{"formula": "La2Lu2CoSn (11-20)", "sg": "P-6, No. 174", "xc": "ML-r²SCAN+rVV10", "vacuum work function [eV]": 2.90}
{"formula": "BaWTeO5F2", "sg": "P21/c", "case": "Pr on Ba's site", "xc": "ML-r²SCAN with HSE06 band edges", "remark": "further charges may be stable; 4f levels left out", "(+/0) CTL above the VBM [eV]": 3.37}